Estimates, from a fitted model

For each compound: ML-estimated fundamental band gap [electronvolts]; ML-estimated Debye temperature [K]; ML-estimated enthalpy of formation [eV atom⁻¹]; ML-estimated incompressibility [GPa]
Ga5Zn4CsTe12: 1.7, 184, -0.56, 27.7
GaI2.91Cl0.09O9: 4.1, 250, -0.64, 34.5
Cu2FeCdSe4: 0.8, 212, -0.39, 58
Na5Sb0.1Bi2.9S: 0.45, 163, -0.59, 24.8
Cs5As12P5: 1.5, 144, -0.34, 13.9
Sc2ZnSe1.55S2.45 (No. 227): 1.7, 318, -1.75, 78
ZnBaSeO: 3.3, 252, -2.03, 58
Cr2Cu1.4Zn0.6O5: 1.8, 506, -1.86, 167